Read every value below as a machine-learned estimate of what the stated method would give, not as a calculation or measurement. Some random noise has been added.

Using ML-predicted HSE06, we find that the binding energy (energy released when two neutral defects form a neutral pair) for substitutional P adjacent to a substitutional Mn atom in silicon is 1.8 eV.
Method: ML-predicted HSE06; property: trap binding energy (last interstitial only, all species neutral, positive if trapped); structure: a vacant site bordered by four Ge in substitutional positions in Si (Fd-3m) after capturing a single Zn interstitial; value: 4.8 eV.
System: the nearest-neighbour configuration of substitutional Zn and Ti at an interstitial site in germanium; functional: ML-predicted HSE06; neutral binding energy (referenced to the two isolated neutral defects, positive if pairing is favoured): 1.9 eV.
We consider interstitial B bound to a vacant site bordered by three Ga in substitutional positions in Si, for which the ML-predicted HSE06 trapping energy (energy released when the neutral cluster binds one more neutral interstitial) is 4.8 eV.
ML-predicted HSE06 | the nearest-neighbour pair of one Li atom in an interstitial position and the Pt_Si substitutional defect in SiGe (remark: all defects neutral) | defect-defect binding energy | about 1.6 eV
